Surrogate-model predictions

Within ML-estimated r2SCAN+rVV10, R$\bar{3}$m RbLuS$_2$(10$\bar{1}$4) with an I4$_1$/amd Sn(110) overlayer (remark: this method failed a lab check: work of separation) is found to have a work per unit area to separate the interface into two free surfaces of 0.5 J m⁻². Within ML-estimated r2SCAN+rVV10, Pm$\bar{3}$m K$_3$OI(100) with an I4$_1$/a CaZnF$_4$(001) overlayer is found to have a work per unit area to separate the interface into two free surfaces of 1.7 J m⁻². R$\bar{3}$m NaYS$_2$(0001) with a P$\bar{6}$m2 MoP(10$\bar{1}$0) overlayer was studied in ML-estimated r2SCAN+rVV10 (remark: this method failed a lab check: work of separation), where its work per unit area to separate the interface into two free surfaces equals 0.4 J m⁻². P6/mmm SrPd5(0001) on P4/mmm NbIr(110) was studied in ML-estimated r2SCAN+rVV10, where its work per unit area to separate the interface into two free surfaces equals 5 J m⁻². Fd-3m C(111) on P63/mmc BaAgSb(10-12) was studied in ML-estimated r2SCAN+rVV10, where its work per unit area to separate the interface into two free surfaces equals 0.7 J m⁻². I$\bar{4}$2d CuInSe$_2$(110) with an I4/mcm TlInTe$_2$(110) overlayer was studied in ML-estimated r2SCAN+rVV10, where its work per unit area to separate the interface into two free surfaces equals 0.8 J m⁻². Within ML-estimated r2SCAN+rVV10, Zn(0001) in contact with Na$_2$O(111) (remark: this method failed a lab check: a work of adhesion's change between two substrates) is found to have a reversible work per unit area to separate the interface into two free surfaces of 0.6 J m⁻². CuAu(101) on YTaO4(010) (M′-fergusonite structure) was studied in ML-estimated r2SCAN+rVV10 (remark: this method failed a lab check: a work of adhesion's change between two substrates), where its reversible work per unit area to separate the interface into two free surfaces equals 0.7 J m⁻². Within ML-estimated r2SCAN+rVV10, Ce(001) on Sc2Si2O7(110) (thortveitite structure) (remark: this method failed a lab check: a work of adhesion's change between two substrates) is found to have a reversible work per unit area to separate the interface into two free surfaces of 1.3 J m⁻². Cmcm CrB(111) with a P6$_3$/mmc Hf$_2$S(0001) overlayer was studied in ML-estimated r2SCAN+rVV10, where its work per unit area to separate the interface into two free surfaces equals 4.6 J m⁻². Within ML-estimated r2SCAN+rVV10, Pca2$_1$ PtGeSe(100) with a P4/mmm FePd(001) overlayer (remark: this method failed a lab check: work of separation) is found to have a work per unit area to separate the interface into two free surfaces of 3 J m⁻². P$\bar{3}$m1 CaZn$_2$As$_2$(0001) with a Pm$\bar{3}$m Pd$_3$Sn(111) overlayer was studied in ML-estimated r2SCAN+rVV10 (remark: this method failed a lab check: work of separation), where its work per unit area to separate the interface into two free surfaces equals 1.5 J m⁻².